Surrogate-model predictions

Q: What does ML-r2SCAN+rVV10 give for Al (100) (Fm3̄m) on top of CdSnAs₂ (100) (I4̄2d) (remark: this method failed a lab check: work of separation)?
A: The work of separation is 0.92 J/m².

Task: estimate the ML-r2SCAN+rVV10 result for Fm-3m Rh(111) on F-43m ZnS(110) (remark: this method failed a lab check: work of separation).
Answer: work of separation 1.8 J/m²

Task: estimate the ML-r2SCAN+rVV10 result for P63/mmc Sm(0001) on F-43m GaP(110) (remark: this method failed a lab check: work of separation).
Answer: work of separation 2.25 J/m²

Q: What does ML-r2SCAN+rVV10 give for YRh₂ (110) (Fd3̄m) on top of C (110) (Fd3̄m) (remark: this method failed a lab check: work of separation)?
A: The work of separation is 4.46 J/m².

Q: What does ML-r2SCAN+rVV10 give for TiAl₃ (001) (I4/mmm) on top of PrAlO₃ (011̄2) (R3̄c) (remark: this method failed a lab check: work of separation)?
A: The work of separation is 1.74 J/m².

Task: estimate the ML-r2SCAN+rVV10 result for ThNi₂ (101̄1) (P6/mmm) on top of Ag₃Sn (001) (Pmmn).
Answer: work of separation 2.12 J/m²

Task: estimate the ML-r2SCAN+rVV10 result for Ru₅Si₃ (100) (Pbam) on top of NiSi (111) (Pnma).
Answer: work of separation 4.46 J/m²

Q: What does ML-r2SCAN+rVV10 give for LiH (100) (Fm3̄m) on top of AgCuS (010) (Cmcm)?
A: The work of separation is 0.35 J/m².

Q: What does ML-r2SCAN+rVV10 give for Co (100) (Fm3̄m) on top of FeNi (001) (P4/mmm)?
A: The work of separation is 6.64 J/m².

Q: What does ML-r2SCAN+rVV10 give for YSi₂ (101̄1) (P6/mmm) on top of NbB (111) (Cmcm)?
A: The work of separation is 3.06 J/m².

Task: estimate the ML-r2SCAN+rVV10 result for Ge₄As₂Te₇ (0001) (R3̄m) on top of ZrS₃ (001) (P2₁/m).
Answer: work of separation 0.31 J/m²

Task: estimate the ML-r2SCAN+rVV10 result for TaN (101̄0) (P6̄2m) on top of AuSn₄ (001) (Ccce).
Answer: work of separation 2.3 J/m²

Task: estimate the ML-r2SCAN+rVV10 result for Fm-3m Co2FeAl(110) on Pnma PbBi2S4(001) (remark: this method failed a lab check: work of separation).
Answer: work of separation 2.1 J/m²

Task: estimate the ML-r2SCAN+rVV10 result for TiAl₃ (001) (I4/mmm) on top of BaHCl (101) (P4/nmm) (remark: this method failed a lab check: work of separation).
Answer: work of separation 0.99 J/m²

Q: What does ML-r2SCAN+rVV10 give for CoGe₂ (110) (Cmce) on top of LaOBr (001) (P4/nmm) (remark: this method failed a lab check: work of separation)?
A: The work of separation is 0.38 J/m².

Q: What does ML-r2SCAN+rVV10 give for NiAl(110) on WC-ended W2C(110) (ζ-Fe2N structure) (remark: this method has passed no lab check, and failed one on pairs that react)?
A: The work of separation is 3.3 J/m².